Estimates, from a fitted model

For each compound: ML-estimated band gap [electronvolts]; ML-estimated highest optical phonon frequency [cm-1]; ML-estimated total thermal conductivity [W/(cm K)]; ML-estimated heat of formation [eV per atom]
Ba$_{3}$Sm$_{6}$CrBrO$_{13}$ = 2.92 660 0.013 -3.4
CuIn0.27Ga0.73S1.92Se0.08 = 2.04 370 0.029 -0.70
In0.88Ga0.12N = 1.15 640 0.30 -0.15
NaGeP = 1.25 360 0.041 -0.37
Eu$_{3}$Ag$_{2}$Si$_{2}$Te$_{8}$ = 1.36 300 0.0071 -0.9
CKNS$_{0.97}$Se$_{0.03}$ = 4.69 2000 0.015 -0.46
Ag$_{7}$TeSe$_{5}$Cl = 0.94 240 0.0022 -0.20
Rb$_{0.075}$Na$_{0.425}$GePb$_{1.75}$S$_{4}$ = 2.07 420 0.0059 -0.59
AlSbTe$_{2}$ = 0.80 280 0.015 -0.37
LiSc(CrO$_{4}$)$_{2}$ = 2.46 960 0.034 -2.3
Ca$_{0.1}$Pb$_{0.9}$Se = 0.42 77 0.010 -0.63
ErV$_{2}$LaO$_{8}$ = 3.45 900 0.052 -3.2
OsVS = 0.43 420 0.10 -0.54
BaMn0.12CoGe1.88O6 = 2.87 880 0.021 -2.2
CoIrO$_{4}$ = 0.68 750 0.13 -1.0
monoclinic Sn$_{4}$Pb$_{2}$Se$_{9}$F$_{2}$ (C2/m) = 1.26 270 0.0066 -0.74